Properties predicted by machine learning for real and hypothetical materials

| Formula | Space group | Functional | Remark | Result |
|---|---|---|---|---|
| Sr4Ir3 | R-3m | ML-r2SCAN | - | product of resistivity and electron mean free path along the most favourable axis 21.1 ×10⁻¹⁶ Ω m² |
| KCu4As2IO14 | Pc | ML-r²SCAN shifted to the HSE06 gap | - | refractive index n (λ → ∞) 2.08 |
| Se-Ge-Sb glass (6 at.% Ge and 5 at.% Sb, balance Se) | - | ML-r²SCAN+rVV10 | a learned potential made the glass | average number of nearest neighbors per atom 2.2 |
| YMgPt2Sb2 | Pm | ML-r2SCAN | - | spin-orbit-corrected cohesive energy E_coh 4.54 eV/atom |